Machine-learning estimates for possibly hypothetical materials (not calculations).

ML-r²SCAN+rVV10 run on ErSi3Sb3Te15 [R-3m] finished: mean sound speed = 1.59 km/s
ML-DFT (r2SCAN) run on V3Fe3Rh2W [P1] finished: mean sound speed = 3.29 km/s
ML-DFT (r2SCAN) run on Hf5PdAg2 [P-4m2] finished: mean sound speed = 2.27 km/s
ML-r²SCAN+rVV10 run on Zr2CSb2 [R-3m] finished: mean sound speed = 2.09 km/s
ML-DFT (r2SCAN) run on Ti4RhCu [P4/mmm] finished: mean sound speed = 3.70 km/s
ML-r²SCAN+rVV10 run on PtSiS4 [C2/m] finished: mean sound speed = 2.84 km/s
ML-r²SCAN+U run on Ce3Mn2SbAs2O14 [Pbca] finished: mean sound speed = 3.45 km/s
ML-r²SCAN+rVV10 run on AgTaTe3 [P21/m] finished: mean sound speed = 1.64 km/s
ML-DFT (r2SCAN) run on MnGaCr4Te8 [F-43m] finished: mean sound speed = 2.20 km/s
ML-DFT (r2SCAN) run on K2Ce2Ge2O7 [P-3] finished: mean sound speed = 2.82 km/s
ML-DFT (r2SCAN) run on Y5Cu4AgMo5W [P4/mmm] finished: mean sound speed = 2.74 km/s
ML-DFT (r2SCAN) run on Ru4Rh3Pt2 [C2/m] finished: mean sound speed = 3.82 km/s
ML-DFT (r2SCAN) run on Ca4Ga2Re5Ag4Mo5 [P4/mmm] finished: mean sound speed = 2.47 km/s
ML-DFT (r2SCAN) run on Hf11Te4 [C2/m] finished: mean sound speed = 2.24 km/s
ML-DFT (r2SCAN) run on SnFe4Al8 [I4/mmm] finished: mean sound speed = 4.46 km/s
ML-DFT (r2SCAN) run on RbK3TiO4 [P-1] finished: mean sound speed = 2.55 km/s
ML-DFT (r2SCAN) run on Y4PtAu [C2/c] finished: mean sound speed = 1.87 km/s
ML-DFT (r2SCAN) run on Ca2MgAg5 [I4/mmm] finished: mean sound speed = 2.04 km/s
ML-DFT (r2SCAN) run on Y6Mg6Mn2RhO3 [I4/mmm] finished: mean sound speed = 3.66 km/s
ML-DFT (r2SCAN) run on Y7Cu7SnP12Au [Pm] finished: mean sound speed = 3.34 km/s
ML-DFT (r2SCAN) run on BaMgCu2 [R-3m] finished: mean sound speed = 2.03 km/s
ML-DFT (r2SCAN) run on Y3Ir2RhIn3 [P-62m] finished: mean sound speed = 2.20 km/s
ML-DFT (r2SCAN) run on SnTa(PO4)3 [R3c] finished: mean sound speed = 3.73 km/s
ML-r²SCAN+U run on TiWO3 [P21/c] finished: mean sound speed = 3.52 km/s
ML-DFT (r2SCAN) run on Sc6AsP5 [P31m] finished: mean sound speed = 4.71 km/s
ML-DFT (r2SCAN) run on Sc11Nb3O24 [R3c] finished: mean sound speed = 4.70 km/s
ML-DFT (r2SCAN) run on Mn4Pd5Au [C2/m] finished: mean sound speed = 2.78 km/s
ML-DFT (r2SCAN) run on Sr11PbV24O72 [Pm] finished: mean sound speed = 3.05 km/s
ML-DFT (r2SCAN) run on Mg3Mn3AlAgGe3 [I4mm] finished: mean sound speed = 3.17 km/s
ML-DFT (r2SCAN) run on ScPd6Ag [Fm-3m] finished: mean sound speed = 2.40 km/s
ML-r²SCAN+rVV10 run on ordered AlGe0.5Si0.5Te3 [Cm] finished: mean sound speed = 1.77 km/s
ML-r²SCAN+U run on cadmium orthovanadate [Cmce] finished: mean sound speed = 2.93 km/s